Learned estimates of DFT results for possibly hypothetical materials.

When Hf₂VAuC in #123 is calculated with ML-DFT (r2SCAN), the theoretical density is 13 g/cm3. When Pb₄Ir₄O₁₃ in #216 is calculated with ML-DFT (r2SCAN), the θCW is 67 K. When Ca₂ZrF₈ in #121 is calculated with ML-r2SCAN shifted to the HSE06 gap, the refractive index at 589 nm for light polarized along c is 1.5. When EuCo₂As₂ in #164 is calculated with ML-r2SCAN+rVV10, the theoretical density is 8.0 g/cm3. When NaSr₂(CN₂)I₃ in #227 is calculated with ML-DFT (r2SCAN), the largest phonon frequency in the Brillouin zone is 1860 cm⁻¹. When Nb₃Ir₄Ga in #123 is calculated with ML-DFT (r2SCAN), the bulk modulus is 271 GPa. When ZnS (001) covered by ScNiGa₂ is calculated with ML-r2SCAN with HSE06 band edges (remark: this method failed a lab check), the hole barrier height is 2.5 eV. When Ba₈PdPtMg₂ in #65 is calculated with ML-DFT (r2SCAN), the DOS at the Fermi level is 0.9 per eV per atom.